{"formula": "V2GeO5", "sg": "Fddd", "case": "(001) face, from the bulk band edges", "xc": "ML-HSE", "valence band maximum below the vacuum level [eV]": 6.31}
{"formula": "Rb2Ni(SeO4)2·6H2O", "sg": "P21/c", "case": "(010) face, from the bulk band edges", "xc": "ML-HSE", "valence band maximum below the vacuum level [eV]": 7.65}
{"formula": "FrSeCN", "sg": "Pnma", "case": "(010) face, from the bulk band edges", "xc": "ML-r²SCAN+rVV10", "valence band maximum below the vacuum level [eV]": 5.31}
{"formula": "lithium magnesium manganese nitride LiMg2MnN4", "sg": "Pmn21", "case": "(010) face, from the bulk band edges", "xc": "ML-HSE", "valence band maximum below the vacuum level [eV]": 5.07}
{"formula": "PrC6N9", "sg": "Cmcm", "case": "(041) face, from the bulk band edges", "xc": "ML-r²SCAN", "remark": "4f levels left out", "valence band maximum below the vacuum level [eV]": 7.15}
{"formula": "InBaP2O6", "sg": "I4/mmm", "case": "(001) face, from the bulk band edges", "xc": "ML-r²SCAN", "valence band maximum below the vacuum level [eV]": 4.78}
{"formula": "Cu3As2O8", "sg": "P21/c", "case": "(100) face, from the bulk band edges", "xc": "ML-r²SCAN", "valence band maximum below the vacuum level [eV]": 6.79}
{"formula": "tin fluoride SnF2", "sg": "C2/c", "case": "(31-1) face, from the bulk band edges", "xc": "ML-HSE", "valence band maximum below the vacuum level [eV]": 6.05}
{"formula": "barium indium palladium fluoride BaIn3Pd3F18", "sg": "P213", "case": "(110) face, from the bulk band edges", "xc": "ML-r²SCAN", "valence band maximum below the vacuum level [eV]": 7.42}
{"formula": "lithium zinc boride LiZnB6", "sg": "Cmce", "case": "(010) face, from the bulk band edges", "xc": "ML-r²SCAN", "valence band maximum below the vacuum level [eV]": 4.65}
{"formula": "barium lanthanum gallium sulfide BaLaGaS4", "sg": "P21/m", "case": "(001) face, from the bulk band edges", "xc": "ML-r²SCAN+rVV10", "valence band maximum below the vacuum level [eV]": 3.56}
{"formula": "Ba3Si2O7", "sg": "P63/mmc", "case": "(10-10) face, from the bulk band edges", "xc": "ML-HSE", "valence band maximum below the vacuum level [eV]": 4.74}
{"formula": "Ga4SiSe7", "sg": "Pc", "case": "(010) face, from the bulk band edges", "xc": "ML-HSE", "valence band maximum below the vacuum level [eV]": 6.02}
{"formula": "silver mercury gallium sulfide AgHg2GaS4", "sg": "I-42m", "case": "(101) face, from the bulk band edges", "xc": "ML-r²SCAN", "valence band maximum below the vacuum level [eV]": 5.92}
{"formula": "cesium cerium nickel fluoride CsCe3Ni4F21", "sg": "P-1", "case": "(011) face, from the bulk band edges", "xc": "ML-HSE", "valence band maximum below the vacuum level [eV]": 9.11}
{"formula": "calcium iron oxide Ca3Fe2O6", "sg": "I4/mmm", "case": "(103) face, from the bulk band edges", "xc": "ML-r²SCAN+U", "valence band maximum below the vacuum level [eV]": 4.07}
{"formula": "Ag3K2S2I", "sg": "R-3m", "case": "(0001) face, from the bulk band edges", "xc": "ML-HSE", "valence band maximum below the vacuum level [eV]": 5.82}
{"formula": "Na6VMo6P2O24", "sg": "P1", "case": "(111) surface, from the bulk band edges", "xc": "ML-r²SCAN+U", "valence band maximum below the vacuum level [eV]": 4.99}
{"formula": "potassium gold telluride K3AuTe", "sg": "Cmcm", "case": "(130) face, from the bulk band edges", "xc": "ML-HSE", "valence band maximum below the vacuum level [eV]": 3.82}
{"formula": "nickel niobium oxide Ni2Nb2O7", "sg": "C2/m", "case": "(010) face, from the bulk band edges", "xc": "ML-r²SCAN+U", "valence band maximum below the vacuum level [eV]": 7.12}
{"formula": "MnPb2TeO6", "sg": "C2/m", "case": "(11-1) face, from the bulk band edges", "xc": "ML-r²SCAN+U", "valence band maximum below the vacuum level [eV]": 4.81}
{"formula": "calcium cadmium antimonide CaCd2Sb2", "sg": "P-3m1", "case": "(11-20) face, from the bulk band edges", "xc": "ML-HSE", "valence band maximum below the vacuum level [eV]": 4.22}
{"formula": "CrKO3Cl", "sg": "P21/c", "case": "(001) face, from the bulk band edges", "xc": "ML-HSE", "valence band maximum below the vacuum level [eV]": 8.75}
{"formula": "strontium gallium oxide SrGa2O4", "sg": "Cccm", "case": "(023) face, from the bulk band edges", "xc": "ML-HSE", "valence band maximum below the vacuum level [eV]": 7.59}
{"formula": "BaCdCa2S4", "sg": "P3", "case": "(0001) surface, from the bulk band edges", "xc": "ML-r²SCAN+rVV10", "valence band maximum below the vacuum level [eV]": 4.83}
{"formula": "La2CuSnO6", "sg": "R-3", "case": "(10-14) surface, from the bulk band edges", "xc": "ML-r²SCAN", "valence band maximum below the vacuum level [eV]": 5.39}
{"formula": "MgCdSeS", "sg": "R3m", "case": "(11-20) surface, from the bulk band edges", "xc": "ML-HSE", "valence band maximum below the vacuum level [eV]": 6.22}
{"formula": "TlK4SbF12", "sg": "I41/amd", "case": "(112) face, from the bulk band edges", "xc": "ML-r²SCAN+rVV10", "valence band maximum below the vacuum level [eV]": 7.91}
{"formula": "BaBiO3", "sg": "R-3", "case": "(0001) surface, from the bulk band edges", "xc": "ML-r²SCAN", "valence band maximum below the vacuum level [eV]": 3.38}
{"formula": "iron bromide FeBr3", "sg": "R-3", "case": "(10-17) face, from the bulk band edges", "xc": "ML-HSE", "valence band maximum below the vacuum level [eV]": 7.72}
{"formula": "MnSeO3", "sg": "Pnma", "case": "(110) surface, from the bulk band edges", "xc": "ML-r²SCAN+U", "valence band maximum below the vacuum level [eV]": 6.19}
{"formula": "RbSi2P3", "sg": "C2/c", "case": "(111) face, from the bulk band edges", "xc": "ML-HSE", "valence band maximum below the vacuum level [eV]": 4.43}